# Approximate values from a learned model for known or invented materials (not calculations)

ML-r2SCAN meta-GGA run on amorphous Al88P12 oxynitride with 66% N (remark: a learned potential made the glass) finished: static dielectric constant = 9.6
ML-DFT (PBEsol) run on TaNbMo₂P₄ in P1̄ finished: predicted band gap = 0.00 eV
ML-r2SCAN+rVV10 run on glassy TaAlNbOx (Ta:Al:Nb = 51:35:14) (remark: a learned potential made the glass) finished: Young's modulus = 96 GPa
ML-RPBE run on (011) AgPbBiTe₃ surface in Imm2 finished: adsorption energy of O by RPBE = 1.68 eV